Surrogate-model predictions

estimated r²SCAN+rVV10 run on P63/mmc GaSe(0001) on P-3m1 MgCl2(0001) finished: work of separation (WoS) = 0.23 J/m²
estimated r²SCAN+rVV10 run on V2AlC (0001) (P6_3/mmc) on PdAs2 (100) (Pa-3) finished: work of separation (WoS) = 3.67 J/m²
estimated r²SCAN+rVV10 run on R-3m PdCoO2(01-15) on P-6m2 WC(10-10) finished: work of separation (WoS) = 3.17 J/m²
estimated r²SCAN+rVV10 run on P63/mmc Cd(10-10) on Fm-3m ScAs(100) finished: work of separation (WoS) = 0.91 J/m²
estimated r²SCAN+rVV10 run on Pm-3m Cu3Au(100) on P4/nmm NdOBr(001) (remark: this method failed a lab check: work of separation) finished: work of separation (WoS) = 0.44 J/m²
estimated r²SCAN+rVV10 run on NiGe (011) (Pnma) on RuO2 (101) (P4_2/mnm) finished: work of separation (WoS) = 1.51 J/m²
estimated r²SCAN+rVV10 run on FeCo (110) (Pm-3m) on Sr2Ta2O7 (010) (Cmcm) (remark: this method failed a lab check: work of separation) finished: work of separation (WoS) = 1.06 J/m²
estimated r²SCAN+rVV10 run on Cr (100) (Im-3m) on NdMg2 (110) (Fd-3m) finished: work of separation (WoS) = 2.39 J/m²